## junction between AlGaN (Al fraction 0.125) and In$_{0.1875}$Al$_{0.5625}$Ga$_{0.25}$N on GaN(0001)
ML-HSE06 + spin-orbit coupling results
remark: this method failed a lab check
VBO (Al$_{0.125}$Ga$_{0.875}$N − In$_{0.1875}$Al$_{0.5625}$Ga$_{0.25}$N): 0.06 eV

## junction between GaAsSb (Sb fraction 0.875) and InGaP (In fraction 0.9375) on InP(001)
ML-HSE06 + spin-orbit coupling results
remark: this method failed a lab check
VBO (GaAs$_{0.125}$Sb$_{0.875}$ − In$_{0.9375}$Ga$_{0.0625}$P): 1.16 eV

## junction between GaAsSb (Sb fraction 0.875) and GaSb on MgSe$_{0.5625}$Te$_{0.4375}$(110)
ML-HSE06 + spin-orbit coupling results
remark: this method failed a lab check
VBO (GaAs$_{0.125}$Sb$_{0.875}$ − GaSb): -0.02 eV

## junction between In$_{0.75}$Ga$_{0.25}$As$_{0.8125}$P$_{0.1875}$ and AlAsP (P fraction 0.25) on AlP$_{0.6875}$Sb$_{0.3125}$(110)
ML-HSE06 + spin-orbit coupling results
remark: this method failed a lab check
VBO (In$_{0.75}$Ga$_{0.25}$As$_{0.8125}$P$_{0.1875}$ − AlAs$_{0.75}$P$_{0.25}$): 0.80 eV

## junction between Al$_{0.9375}$Ga$_{0.0625}$As$_{0.625}$P$_{0.375}$ and Al$_{0.625}$Ga$_{0.375}$As$_{0.5}$P$_{0.5}$ on GaAs(110)
ML-HSE06 + spin-orbit coupling results
remark: this method failed a lab check
VBO (Al$_{0.9375}$Ga$_{0.0625}$As$_{0.625}$P$_{0.375}$ − Al$_{0.625}$Ga$_{0.375}$As$_{0.5}$P$_{0.5}$): -0.14 eV

## junction between Al$_{0.8125}$Ga$_{0.1875}$As$_{0.875}$P$_{0.125}$ and HgZnS (Hg fraction 0.4375) on Ge(110)
ML-HSE06 + spin-orbit coupling results
remark: this method failed a lab check
VBO (Al$_{0.8125}$Ga$_{0.1875}$As$_{0.875}$P$_{0.125}$ − Hg$_{0.4375}$Zn$_{0.5625}$S): 0.70 eV

## Si0.40625Ge0.59375/GaAs0.8125P0.1875 on Si0.75Ge0.25(001)
ML-HSE06 + spin-orbit coupling results
remark: this method failed a lab check
VBO (Si$_{0.40625}$Ge$_{0.59375}$ − GaAs$_{0.8125}$P$_{0.1875}$): 0.23 eV

## Al0.125Ga0.875N/Al0.25In0.75N on Al0.1875Ga0.8125N(0001)
ML-HSE06 + spin-orbit coupling results
remark: this method failed a lab check
VBO (Al$_{0.125}$Ga$_{0.875}$N − Al$_{0.25}$In$_{0.75}$N): -0.59 eV

## junction between CdZnO (Cd fraction 0.0625) and In$_{0.0625}$Al$_{0.6875}$Ga$_{0.25}$N on GaN(10$\bar{1}$0)
ML-HSE06 + spin-orbit coupling results
remark: this method failed a lab check
VBO (Cd$_{0.0625}$Zn$_{0.9375}$O − In$_{0.0625}$Al$_{0.6875}$Ga$_{0.25}$N): 0.47 eV

## AlAs0.6875Sb0.3125/In0.3125Al0.5Ga0.1875As on In0.75Al0.25As0.1875P0.8125(001)
ML-HSE06 + spin-orbit coupling results
remark: this method failed a lab check
VBO (AlAs$_{0.6875}$Sb$_{0.3125}$ − In$_{0.3125}$Al$_{0.5}$Ga$_{0.1875}$As): 0.14 eV

## AlAs0.25P0.75/GaAs0.125P0.875 on GaAs0.61P0.39(001)
ML-HSE06 + spin-orbit coupling results
remark: this method failed a lab check
VBO (AlAs$_{0.25}$P$_{0.75}$ − GaAs$_{0.125}$P$_{0.875}$): -0.57 eV

## junction between InGaSb (In fraction 0.3125) and InGaSb (In fraction 0.1875) on InAs(110)
ML-HSE06 + spin-orbit coupling results
remark: this method failed a lab check
VBO (In$_{0.3125}$Ga$_{0.6875}$Sb − In$_{0.1875}$Ga$_{0.8125}$Sb): 0.04 eV

## junction between GaSb and In$_{0.4375}$Al$_{0.5625}$As$_{0.8125}$Sb$_{0.1875}$ on InAs(001)
ML-HSE06 + spin-orbit coupling results
remark: this method failed a lab check
VBO (GaSb − In$_{0.4375}$Al$_{0.5625}$As$_{0.8125}$Sb$_{0.1875}$): 0.61 eV

## Zn0.9375Mg0.0625Se/Hg0.125Zn0.875S0.875Se0.125 on InP(001)
ML-HSE06 + spin-orbit coupling results
remark: this method failed a lab check
VBO (Zn$_{0.9375}$Mg$_{0.0625}$Se − Hg$_{0.125}$Zn$_{0.875}$S$_{0.875}$Se$_{0.125}$): 0.11 eV

## In0.625Ga0.375P/Al0.0625Ga0.9375As0.5625P0.4375 on Ge(110)
ML-HSE06 + spin-orbit coupling results
remark: this method failed a lab check
VBO (In$_{0.625}$Ga$_{0.375}$P − Al$_{0.0625}$Ga$_{0.9375}$As$_{0.5625}$P$_{0.4375}$): -0.20 eV

## junction between GaSb and InAlAs (In fraction 0.0625) on InP(001)
ML-HSE06 + spin-orbit coupling results
remark: this method failed a lab check
VBO (GaSb − In$_{0.0625}$Al$_{0.9375}$As): 1.26 eV